Surrogate-model predictions

Calculations on Fm-3m Ir(111) on Pm-3m LaSn3(100) with estimated r2SCAN+rVV10 yield an interface separation energy of 3.39 J/m^2. Calculations on a film of I-42m Cu2CdSnS4(001) on Pca21 HfO2(100) with estimated r2SCAN+rVV10 yield an interface separation energy of 0.45 J/m^2. Calculations on the Re(0001)/zinc blende-structured SiC(110) interface with estimated r2SCAN+rVV10 (remark: this method failed its lab check) yield a work of interfacial separation per unit area of 4 J/m^2. With estimated r2SCAN+rVV10, we obtain for a film of Fd-3m LaRh2(111) on P63mc GaN(0001)B (remark: this method failed a lab check: work of separation) an interface separation energy of 3.6 J/m^2. Calculations on a film of I4/mmm SnF4(001) on I4/mmm Bi2O2Se(103) with estimated r2SCAN+rVV10 yield an interface separation energy of 0.35 J/m^2. With estimated r2SCAN+rVV10, we obtain for Pbam Y4C5(100) on P4/mmm CoPt(101) an interface separation energy of 2.2 J/m^2. Calculations on the Pb(111)/B2O3(01−11) interface with estimated r2SCAN+rVV10 (remark: this method failed a lab check: a work of adhesion's change between two substrates) yield a work of interfacial separation per unit area of 0.27 J/m^2. With estimated r2SCAN+rVV10, we obtain for a film of P2/c InNbO4(010) on P63mc GaN(10-10) an interface separation energy of 2.21 J/m^2. Calculations on a film of P63/mmc Tc(10-10) on P-31m Ta2N(0001) with estimated r2SCAN+rVV10 yield an interface separation energy of 6.32 J/m^2. With estimated r2SCAN+rVV10, we obtain for a film of R-3m Sb(01-15) on F-43m ZnTe(111)B (remark: this method failed a lab check: work of separation) an interface separation energy of 0.4 J/m^2. Calculations on a film of P4/mbm V3B2(110) on Fm-3m K2O(111) with estimated r2SCAN+rVV10 (remark: this method failed a lab check: work of separation) yield an interface separation energy of 1.89 J/m^2. Calculations on P4/mmm TiAlN2(001) [rock salt (100)] on Fm-3m HgF2(110) with estimated r2SCAN+rVV10 (remark: this method failed a lab check: work of separation) yield an interface separation energy of 4.13 J/m^2. With estimated r2SCAN+rVV10, we obtain for a film of Fd-3m LaPt2(111) on Fm-3m Pb(111) an interface separation energy of 1.93 J/m^2. With estimated r2SCAN+rVV10, we obtain for a film of Ccce AuSn4(010) on P4/nmm Ta2Se(001) an interface separation energy of 0.48 J/m^2. Calculations on a film of P63/mmc NbSe2(0001) on Pnma AlO2H(100) with estimated r2SCAN+rVV10 (remark: this method failed a lab check: work of separation) yield an interface separation energy of 0.24 J/m^2. Calculations on a film of P6/mmm LaCu2(0001) on I4/mmm NbPd3(112) with estimated r2SCAN+rVV10 yield an interface separation energy of 3.16 J/m^2.